Estimated by a model fitted to DFT

According to estimated HSE06, substitutional Fe on the Zn site in the first coordination shell of S on the O sublattice in wurtzite ZnO (remark: shallow levels aren't counted) has a location of ε(+2/+1) above the valence band edge of 0.06 eV.

At the ML-estimated HSE06 level, the 1NN complex of the Cl_O substitutional defect with the B-on-Zr substitution in monoclinic ZrO2 shows an association energy for B_Zr(+1) + Cl_O(+1) → B_Zr–Cl_O(+2) of 2.18 eV.

According to ML-predicted HSE06, the 1NN complex of N at a site normally held by O with substitutional N on the O site in baddeleyite-type HfO2 has a complex binding energy, N_O(+1) + N_O(+2) → N_O–N_O(+3) of 3.45 eV.

According to ML-HSE06, Na migration by the vacancy mechanism in Al2O3 (space group C2/m) (θ-phase, on Al's site, paired with a vacancy of Al, charge -5) has a hopping barrier for long-range diffusion of 2.71 eV.

At the ML-HSE level, the complex formed by a vanadium interstitial defect and Li on the Ti site in rutile (TiO2) (remark: shallow levels aren't counted) shows a transition level ε(2-/-) measured from the VBM of 2.96 eV.

At the ML-predicted HSE06 level, the Mo_Ga-P_Ga pair in beta-Ga2O3 shows a complex binding energy for total charge 0 of 0.24 eV.

At the ML-HSE06 level, substitutional Ti on the Mg sublattice beside Nb substituting for Mg in rock-salt MgO shows a binding energy of the complex formed via Nb_Mg(+1) + Ti_Mg(+1) → Nb_Mg–Ti_Mg(+2) of -0.22 eV.

At the surrogate r2SCAN level, O-site I with an adjacent O vacancy carrying total charge +1 in rutile GeO2 shows an activation energy for migration of 3.73 eV.

According to ML-HSE06, O occupying one N site paired with the B-on-Al substitution at nearest-neighbour distance in wurtzite AlN (remark: shallow levels aren't counted) has a (+1/-1) level measured from the valence band maximum of 5.05 eV.

At the surrogate HSE06 level, La occupying one Si site next to In substituting for Si in 3C-SiC shows a binding energy (positive if they attract) (Fermi level at the valence band's top) of 0.25 eV.

According to ML-estimated HSE06, Al on Mo's site next to Ta on Mo's site in bulk 2H-MoS2 has a binding energy (positive if they attract) (Al_Mo(-1) + Ta_Mo(-1) + h⁺ → Al_Mo–Ta_Mo(-1)) of -0.12 eV.

According to ML-estimated HSE06, substitutional Li on the Si site next to B at a site normally held by Si in alpha-quartz SiO2 (space group P3221) has a binding energy of the complex formed via B_Si(-1) + Li_Si(0) → B_Si–Li_Si(-1) of 1.86 eV.